Neural-network predictions for materials that may not exist (not simulated directly):

[ML-DFT (r2SCAN)] a-SiO₂/(Gd,Sm)O_x/a-HfO₂ (Gd:Sm = 75:25 in the interlayer) (remark: a learned potential made the glass; this method failed a lab check; the HfO2 is largely crystalline): threshold voltage shift = -0.461 V